Rough figures, taken from calculations and perturbed at random.

The work of adhesion W_adh for rigid separation obtained with approximate r2SCAN+rVV10 for In(101)/ZrNCl monolayer is 0.60 J m-2.
Within the approximate LDA (Quantum ESPRESSO, on a learned potential's structure) approximation, the segregation energy per point defect for a Σ5(310) grain boundary in Mo with O in hole 1 and C in hole 3 and C for its tight atom takes the value -1.48 eV.
The short answer is that the approximate r2SCAN+rVV10 W_sep for a film of Pm-3m CoGa(110) on P42/mnm RuIn3(101) (remark: this method failed a lab check: work of separation) is about 2.29 J m-2.
Modelling 1L-Bi2Te2Se/1L-ZrNBr with approximate r2SCAN+rVV10 with HSE06 band edges, one finds that the CBM of the top layer relative to the bottom layer is 0.1 eV.
Going by approximate HSE06 (VASP, unrelaxed, k points: 2), the segregation energy relative to the bulk for the As-on-Si substitution with 1 Ti, 2 Ge and 2 Si neighbours at the a-Ti0.62(Si,Ge)0.38-on-Si0.5Ge0.5 contact (layer 2, site 3, sample 2) should be about -0.66 eV.
The table lists the approximate r²SCAN lowest calculated energy vs. the NN pair (charge +2, separation 4.34 Å) for the F_O–P_Si center in hafnon (hafnium silicate) as about -1.12 eV.
The short answer is that the approximate r2SCAN (Ansatz, on a learned potential's structure, mesh ang: 24, spin orbit: True) segregation energy per point defect for a Σ11(332) grain boundary in Ir with Cl for its roomy atom and Cl for its tight atom is about -2.69 eV.
Entry for a Σ = 5 (310) boundary in tungsten containing chlorine in interstitial void 1: approximate r2SCAN (Ansatz, relaxing) segregation energy per point defect = -3.72 eV.
Checked the approximate PBE0 trap level E_t − E_v (0/+) for the C_O–Fe_Ga center in β-gallium oxide (C2/m) and got 3.33 eV.
Evaluating the VBM of the bottom layer relative to the top layer for 1L-ZrNCl/1L-In2Se3-oct (remark: this method failed a lab check: barrier for holes) with approximate r2SCAN+rVV10 with HSE06 band edges gives 0.51 eV.
The short answer is that the approximate r2SCAN+rVV10 with HSE06 band edges CBM of the top layer relative to the bottom layer for SnS2 on SnSe (remark: unreliable, as it has next to no gap) is -1.08 eV.
Within the approximate HSE06 approximation, the partition energy E_part (in In0.5Al0.5As − in InP) for In0.5Al0.5As on InP(001) with F incorporated interstitially at the interface (incorporated dose: 1.43x10^14 at/cm2) takes the value -0.68 eV.
For the binding energy (neutral pair from neutral constituents, energy cost of separating the pair) of the Al_Ge–V_Ge center in germanium (remark: Al_Ge–v_Ge(-2) may not be converged), approximate HSE06 yields about 0.14 eV.
In the approximate HSE06 description of a vacancy of Ge next to a vacancy of O in α-quartz GeO2 (P3121) (remark: the host may rearrange around v_Ge–v_O(0); v_Ge–v_O(0) may not be converged; v_Ge–v_O can rearrange into a lower defect), the trap level E_t − E_v (0/+) is about 1.94 eV.
